Throughout this document, values are a machine-learned model's estimates of what the named functional would produce, not calculations or measurements. Some random noise has been added.

Estimated neutral-state binding energy for the Al interstitial as a nearest neighbour of substitutional Ge in silicon (estimated HSE06): 0.2 eV.
Evaluating the neutral binding energy (referenced to the two isolated neutral defects, positive if pairing is favoured) for one S atom in place of a host Si atom adjacent to a single Na interstitial in Si (Fd-3m) with estimated HSE06 gives about 1.04 eV.
Estimated HSE06 puts the binding energy of the added interstitial for the defect in germanium made by adding one Na atom in an interstitial position to the dopant-decorated vacancy Se3V (remark: all defects neutral) at about 1.89 eV.
Note that the estimated r2SCAN relaxed work of separation (cost per unit area of detaching the film, with the impurity on the more favourable face) for Pd2Si(10-11) (Fe2P structure) covered first with 4.7e14 C atoms per square centimetre and then with Pb(001) (remark: not checked against measurements) is 1.1 J/m2.
If estimated HSE06 is used for Ta substituting for Ti as a nearest neighbour of an interstitial Ru atom in TiO2 (P42/mnm), the resulting pair stabilization energy (energy saved by combining two neutral defects into a neutral complex) is 0.0 eV.
Estimated HSE06 puts the binding energy (separated minus paired, all defects neutral) for bixbyite Y2O3 with an extra Au atom between lattice sites sitting right next to the O vacancy at 6.8 eV.
If you need the segregation energy (negative when the best interface site is more stable than a site inside the semiconductor) for interstitial Ru sitting between the TiPt3 film and the Si(110) surface (remark: an idealized interface), estimated r2SCAN gives -2.0 eV.
What does estimated r2SCAN give for the relaxed interfacial work of separation of a film of Li(110) on Si3N4(0001) (α-silicon nitride structure) with 8.7 atoms/nm² of S at the interface (remark: not checked against measurements)? about 1.2 J/m².
If you need the segregation energy (best interface site versus semiconductor bulk, negative values favour pile-up) for the Se_Si substitutional defect at the interface of ScSb on Si(001) (remark: an idealized interface), estimated r2SCAN gives -2.22 eV.
The estimated HSE06 result for the neutral complex binding energy of a pair of adjacent defects in Si3N4 comprising a vacancy left by a missing Si atom and Ag occupying one Si site is 3.8 eV.
